Estimated by a model fitted to DFT

At the ML-estimated r2SCAN+rVV10 level, cubic Yb(110) grown on cubic TaC(100) shows a work of separation of 1.8 J m⁻².
At the ML-estimated r2SCAN+rVV10 level, Pm-3m MgAu(100) on P-3m1 SrMg2Bi2(10-11) (remark: this method failed a lab check: work of separation) shows a work of separation of 1.2 J m⁻².
At the ML-estimated r2SCAN+rVV10 level, rhombohedral GaF3(01-12) grown on monoclinic ScNbO4(010) shows a work of separation of 1.3 J m⁻².
According to ML-estimated r2SCAN+rVV10, the SiC(11−20) (4H structure)/Co(0001) interface (remark: this method failed its lab check) has a work of separation of 3.5 J m⁻².
According to ML-estimated r2SCAN+rVV10, orthorhombic VB(111) grown on tetragonal BaNb4O6(001) has a work of separation of 2 J m⁻².
According to ML-estimated r2SCAN+rVV10, tetragonal BaTe3(100) grown on cubic Cu3TaSe4(110) has a work of separation of 0.8 J m⁻².
According to ML-estimated r2SCAN+rVV10, cubic SrPd2(110) grown on cubic Co2MnSi(110) has a work of separation of 3 J m⁻².
According to ML-estimated r2SCAN+rVV10, Fm-3m Au(111) on C2/c Ba2ZnO3(001) (remark: this method failed a lab check: work of separation) has a work of separation of 0.9 J m⁻².
At the ML-estimated r2SCAN+rVV10 level, orthorhombic Sb2S3(100) grown on scheelite-type SrZnF4(001) shows a work of separation of 0.3 J m⁻².
According to ML-estimated r2SCAN+rVV10, trigonal Sb2Te(0001) grown on orthorhombic Ru2Si(010) has a work of separation of 1.6 J m⁻².
According to ML-estimated r2SCAN+rVV10, Pm-3m YPd3(100) on P63/mmc PtSb(10-10) has a work of separation of 2.4 J m⁻².
According to ML-estimated r2SCAN+rVV10, trigonal SiTe2(01-11) grown on cubic LaPt2(100) has a work of separation of 2.3 J m⁻².
According to ML-estimated r2SCAN+rVV10, Fm-3m Cu(111) on Fm-3m RbF(100) (remark: this method failed a lab check: work of separation) has a work of separation of 0.3 J m⁻².
According to ML-estimated r2SCAN+rVV10, orthorhombic Sr2PdO3(001) grown on fluorite-type HgF2(110) has a work of separation of 1.6 J m⁻².
At the ML-estimated r2SCAN+rVV10 level, cubic ZrN(100) grown on tetragonal Cu2HgGeS4(110) (remark: this method failed a lab check: work of separation) shows a work of separation of 1.5 J m⁻².
According to ML-estimated r2SCAN+rVV10, tetragonal Pd4Se(100) grown on orthorhombic CoGe2(201) has a work of separation of 3.3 J m⁻².
At the ML-estimated r2SCAN+rVV10 level, monoclinic Pd7Se2(001) grown on hexagonal NbAu2(10-11) shows a work of separation of 2.8 J m⁻².
According to ML-estimated r2SCAN+rVV10, CsCl-type SmRh(100) grown on triclinic HfZrO4(101) [baddeleyite (-101)] (remark: this method failed a lab check: work of separation) has a work of separation of 2.3 J m⁻².
According to ML-estimated r2SCAN+rVV10, Pm-3n Nb3Au(110) on I4/m XeIF7(001) (remark: this method failed a lab check: work of separation) has a work of separation of 4.8 J m⁻².
At the ML-estimated r2SCAN+rVV10 level, hexagonal Cr2AlC(0001) grown on trigonal MgBe2N2(0001) (remark: this method failed a lab check: work of separation) shows a work of separation of 3.9 J m⁻².
According to ML-estimated r2SCAN+rVV10, orthorhombic FeP2(001) grown on trigonal CaMg2As2(0001) has a work of separation of 1.5 J m⁻².
According to ML-estimated r2SCAN+rVV10, hexagonal Hf(10-10) grown on TiSi2(021) [Cmcm] has a work of separation of 3.8 J m⁻².
At the ML-estimated r2SCAN+rVV10 level, P63/mcm Zr5Al3C(10-10) on Pnma SrHfO3(001) (remark: this method failed a lab check: work of separation) shows a work of separation of 1.8 J m⁻².
At the ML-estimated r2SCAN+rVV10 level, P63/m LaBr3(11-20) on F-43m InSb(100) shows a work of separation of 0.3 J m⁻².
According to ML-estimated r2SCAN+rVV10, body-centered tetragonal In(110) grown on rhombohedral MgPSe3(0001) (remark: this method failed a lab check: work of separation) has a work of separation of 0.3 J m⁻².
At the ML-estimated r2SCAN+rVV10 level, fcc Co(100) grown on cubic CdTe(100) (remark: this method failed a lab check: work of separation) shows a work of separation of 1.7 J m⁻².
At the ML-estimated r2SCAN+rVV10 level, orthorhombic SrRuO3(010) grown on NiAs-type RhTe(10-10) shows a work of separation of 0.8 J m⁻².
According to ML-estimated r2SCAN+rVV10, P63/m Nb3S4(10-10) on Pm-3n V3Sb(110) has a work of separation of 3.4 J m⁻².
According to ML-estimated r2SCAN+rVV10, Fm-3m Ca(111) on I4/mmm WSi2(110) has a work of separation of 2.3 J m⁻².
At the ML-estimated r2SCAN+rVV10 level, cubic BaMoO3(100) grown on hexagonal MnAs(10-10) shows a work of separation of 1.1 J m⁻².
At the ML-estimated r2SCAN+rVV10 level, hexagonal K3P(10-10) grown on monoclinic NiPS3(001) shows a work of separation of 0.6 J m⁻².
According to ML-estimated r2SCAN+rVV10, hexagonal Hf(10-11) grown on defect chalcopyrite ZnIn2Se4(100) (remark: this method failed a lab check: work of separation) has a work of separation of 2.2 J m⁻².